| crystal | space group | functional | estimated onset above band gap [eV] |
|---|---|---|---|
| cubic K₂PtF₆ (potassium hexafluoroplatinate) | Fm-3m | ML-r2SCAN shifted to the HSE06 gap | 0.71 |